Learned estimates of DFT results for materials that may not exist (not first-principles results)

Formula	Symmetry	Functional	Isochoric specific heat at 298 K [J/(g K)]
As3 Cu2 O22 Ru2 Sr8	P1	ML-r²SCAN	0.458
ZnIn2SN4	I-42m	ML-r²SCAN	0.385
Sn3 Th1	Pm3̄m	ML-r²SCAN	0.169
Ag1 Au3 O3	R3c	ML-r²SCAN	0.198
Hf2 Ir1 Pd1	Cmcm	ML-r²SCAN	0.148
Ca3Mn2Fe(CO3)6	P-1	ML-r2SCAN+U	0.735
I4 Lu1 Nb1 O4 Rb6	R3̄c	ML-r2SCAN+rVV10	0.271
MgZnCO4	P4122	ML-r²SCAN	0.684
Al2 Ba1 O6 V1	P3	ML-r2SCAN+U	0.525
K2 Se3	Pnma	ML-r2SCAN+rVV10	0.380
Al6 N1 Zr10	I4₁/a	ML-r²SCAN	0.354
I1 O6 Rb1 Zr1	P312	ML-r²SCAN	0.422
Cu2ZnSn2S5	Cm	ML-r²SCAN	0.390
Ba13 Ca6 Mo3 O37 Y6	P1̄	ML-r2SCAN+U	0.398
Nd2NiPtO6	P21/c	ML-r2SCAN+U	0.311
Ca1 O6 Rh2 Zr1	R3	ML-r²SCAN	0.435
Au2 O8 Ra5	I4/mmm	ML-r²SCAN	0.203
Ba5La8Zn4O21	I4/m	ML-r²SCAN	0.344
Ba3Zn10O17	R-3m	ML-r2SCAN+U	0.466
NaPO4	C2/c	ML-r²SCAN	0.862
Cs3As3PbO3F14	P-1	ML-r²SCAN	0.428
Cu1 F7 In1 Sr1	C2/c	ML-r²SCAN	0.543
Ag9 Cu3 O24 Zr8	Fmmm	ML-r2SCAN+rVV10	0.389
PbSnSe3	Pnma	ML-r2SCAN+rVV10	0.215